Estimates from a network trained on simulations:

Calculations on Si3N4(10−10) (α-silicon nitride type) covered by Pb(111) with ML-r²SCAN+rVV10 (remark: this method failed a lab check) yield a W_sep of 1.2 J m-2.

With ML-r²SCAN+rVV10, from the Fermi surface, we obtain for Li4In4Sn (I4/mmm, tetragonal) an average unscreened plasma frequency of 6.1 eV.